Machine-learning estimates, not calculations

HfIr3(110)/MgAl2O4(100) interface by ML-r2SCAN+rVV10 (remark: this method failed a lab check: work of separation) => work of separation 2.72 J/m2
Li(110) on WB(112) (α-MoB structure) by ML-r2SCAN+rVV10 (remark: this method has passed no lab check, and failed one on pairs that react) => work of separation 2.4 J/m2